ML estimates for known or invented materials (not simulated directly):

Compound; Symmetry; Functional; Poisson ratio
MgIn2Ga; P2_1/m; ML-r2SCAN; 0.379
TlCoF3; P6_3/mmc; ML-r2SCAN+U; 0.333
Sr2Mg2Bi3; C2/m; ML-r2SCAN+rVV10; 0.231
Zn2CdIn6Te12; Pc; ML-r2SCAN+rVV10; 0.279
(NH4)2BaF4; P2_1/c; ML-r2SCAN+rVV10; 0.329
NaGe3O4; P4/mbm; ML-r2SCAN; 0.279
ScZr2B2; I4/mmm; ML-r2SCAN; 0.230
PaPdGa; P-3; ML-r2SCAN; 0.352
Sc6Nb2P3Te; C2/m; ML-r2SCAN; 0.258
Sc3Cu2Al9; Immm; ML-r2SCAN; 0.232
BaAg2GaSn; Imm2; ML-r2SCAN; 0.328
Ti3FeRe2B3; P-3m1; ML-r2SCAN; 0.216
P3Ir2RhAu3; P-3m1; ML-r2SCAN; 0.372
Sc6CoAg2; Amm2; ML-r2SCAN; 0.352
Al15Pt; Pm-3m; ML-r2SCAN; 0.312
NaSc2; C2/m; ML-r2SCAN; 0.267